Formula, Symmetry, System, Method, Remark, E(0/+1) - E_VBM [eV]
cubic antiperovskite K₃OI, -, potassium self-interstitial, ML-r2SCAN+rVV10 with HSE06 band edges, further charges may be stable, 2.23
GaFeN₂, "I4̄2d, No. 122", substitutional palladium impurity at the gallium site, ML-HSE, further charges may be stable, 0.65
CdTe, "P6₃mc, No. 186", substitutional dysprosium impurity at the cadmium site, ML-r2SCAN+rVV10 with HSE06 band edges, further charges may be stable; 4f levels left out, 1.60
Au₂SrO₄, "I4₁/a, No. 88", substitutional lanthanum impurity at the strontium site, ML-HSE, further charges may be stable, 2.75
CdZnS2, Pna21, In on Cd's site, ML-r2SCAN with HSE06 band edges, further charges may be stable, 2.64
WHfCa₂O₆, "P2₁/c, No. 14", substitutional tellurium impurity at the oxygen site, ML-HSE, further charges may be stable, 0.48
ZnS, "P6₃mc, No. 186", zinc-on-sulfur antisite, ML-HSE, further charges may be stable, 2.05
GaMg₂PN₄, "Pmn2₁, No. 31", substitutional cobalt impurity at the magnesium site, ML-HSE, further charges may be stable, 0.75
Zn₂CaAs₂, "Pnma, No. 62", substitutional silver impurity at the calcium site, ML-r2SCAN with HSE06 band edges, further charges may be stable, 0.01
CeDyS3, Pnma, interstitial Dy, ML-HSE, further charges may be stable; 4f levels left out, 1.61
Ga₂CaSiO₆, "C2/c, No. 15", vacant oxygen site, ML-r2SCAN with HSE06 band edges, further charges may be stable, 2.71
ordered MgSe₀.₈₇₅S₀.₁₂₅, "F4̄3m, No. 216", selenium self-interstitial, ML-HSE, further charges may be stable, 0.60